Output of a DFT surrogate for materials that may not exist:

Zr3Ru2Cu in P4/mmm, tetragonal by ML-r2SCAN meta-GGA -> quasi-static Q_LSPR (−ε_1/ε_2) at 633 nm 0.1
Mg6Al12Mo3Pd2O in P-3m1, trigonal by ML-r2SCAN meta-GGA -> quasi-static Q_LSPR (−ε_1/ε_2) at 633 nm 0.0